KTa0.5Nb0.5O3/SrZrO3, strained to SrTiO3 (001) by an ML model of a dielectric-dependent hybrid+SOC (remark: this method failed a lab check) => VBM of the first layer relative to the second layer 0.24 eV